{"compound": "Mo2FeMn", "space_group": "P4/mmm", "method": "ML-DFT-r2SCAN", "Im ε_inter at ħω = 5 eV": 12.9}
{"compound": "La2MnAg", "space_group": "P21/m", "method": "ML-DFT-r2SCAN", "Im ε_inter at ħω = 5 eV": 4.85}
{"compound": "Au4GeZn", "space_group": "F-43m", "method": "ML-DFT-r2SCAN", "Im ε_inter at ħω = 5 eV": 5.45}
{"compound": "LaPd2PtSi", "space_group": "P4mm", "method": "ML-DFT-r2SCAN", "Im ε_inter at ħω = 5 eV": 6.97}